# Values estimated by a neural network for known or invented materials (not simulated directly)

Calculations on a-Hf0.6Y0.4O1.8 in contact with 1L-MoSe2 with ML-r2SCAN with hybrid band edges (remark: a learned potential made the glass; this method failed a lab check) yield an electron barrier of 2.49 eV.

Calculations on SiGe (Ge fraction 0.0625)/SiSn (Sn fraction 0.03125) on Si0.59375Ge0.40625(001) with ML-HSE06+SOC (remark: this method failed a lab check) yield an electron barrier from the first layer into the second of 0.02 eV.

Calculations on AlGd3O6 [Cmc2_1] with ML-r2SCAN and HSE06 yield a static permittivity of 14.3.

Calculations on AlSb/In0.8125Ga0.1875As0.25P0.75 on In0.0625Al0.9375As(001) with ML-HSE06+SOC (remark: this method failed a lab check) yield a hole barrier from the first layer into the second of 0.86 eV.

With ML-r2SCAN, we obtain for NbPd6Ag [P4/mmm] a plasma frequency of 3.95 eV.

Calculations on Pb(111)/Sn-terminated SrSnO3(010) with ML-r2SCAN+rVV10 with HSE06 band edges yield an electron barrier of 0.73 eV.

Calculations on InRh2Nb2 [P4/mbm] with ML-r2SCAN yield a shear modulus of 70 GPa.

With ML-r2SCAN+rVV10, we obtain for a kesterite Cu2ZnGeTe4(001)/rhombohedral KErTe2(10-11) junction, coincidence cell 2 (remark: this method failed a lab check) a work of separation of 0.51 J/m².

Calculations on IrMnTe4 (201) [P2/m] with ML-r2SCAN yield a work function of 5.07 eV.

With ML-r2SCAN, we obtain for a neutral Ir-site vacancy (V_Ir) in GaIr3Cu2 [P-3m1] (μ_Ir at the Ir-rich limit) a defect formation energy of 0.57 eV.

Calculations on In0.1875Al0.8125As0.375Sb0.625/InAlAs (In fraction 0.0625) on GaSb(110) with ML-HSE06+SOC (remark: this method failed a lab check) yield a hole barrier from the first layer into the second of 0.33 eV.

With ML-r2SCAN, we obtain for Ti5Ga6Cu2GePt4 [P-4m2] a shear modulus of 62 GPa.

With ML-HSE06, we obtain for the (10-12) surface of BaZnOTe [P3m1] (from the bulk band edges) an ionization potential of 4.75 eV.

With ML-r2SCAN+rVV10, we obtain for Pt2GeTe (201) [Pmc2_1] a surface energy of 0.83 J/m².

Calculations on the Sr3Ca/a-ZrO2 interface with ML-r2SCAN (remark: a learned potential made the glass) yield a unrelaxed work of separation of 3.11 J/m².

With ML-r2SCAN+rVV10, we obtain for SnAlZrNO8 [C2/c] an energy of formation of -2.21 eV per atom.